GaLiO2 (No. 166) by ML-r²SCAN -> static dielectric constant 15.5
HgGdAsO (No. 129) by ML-r²SCAN -> static dielectric constant 35.5
PbVSr3F13 (No. 82) by ML-r²SCAN -> static dielectric constant 13.9
HgAg2SiSe4 (No. 1) by ML-r2SCANh -> static dielectric constant 13.4
Ag2W2O7 (P-1) by ML-r²SCAN -> static dielectric constant 14.0
ordered Mg0.75Zn0.25O (No. 221) by ML-r²SCAN -> static dielectric constant 12.1
TiCdCu2SeTe3 (No. 8) by ML-r2SCANh -> static dielectric constant 12.2
LuKS2 (No. 166) by ML-r2SCAN and r2SCAN+rVV10 -> static dielectric constant 10.6
Ag(SeO3)F (P21/m) by ML-r²SCAN -> static dielectric constant 7.7
AlLiSiS4 (No. 7) by ML-r2SCAN and r2SCAN+rVV10 -> static dielectric constant 6.46
SrGeS2 (No. 26) by ML-r²SCAN -> static dielectric constant 19.9
Ba2GaO2N (C2/c) by ML-r²SCAN -> static dielectric constant 24.0